Surrogate-model predictions

With estimated r²SCAN+rVV10, we obtain for the Sn(110)/Nb5Te4(110) interface a work per unit area to separate the interface into two free surfaces of 0.8 J m⁻².
With estimated r²SCAN+rVV10, we obtain for a Pd(111)/RuB2(110) stack (remark: this method has passed no lab check, and failed one on pairs that react) a reversible work per unit area to separate the interface into two free surfaces of 4.2 J m⁻².
With estimated r²SCAN+rVV10, we obtain for the NbAs2(10-1)/TaN(10-10) (P-62m) interface a work per unit area to separate the interface into two free surfaces of 2.3 J m⁻².
With estimated r²SCAN+rVV10, we obtain for the Ni3C(10-14)/MoSi2(001) interface a work per unit area to separate the interface into two free surfaces of 4.7 J m⁻².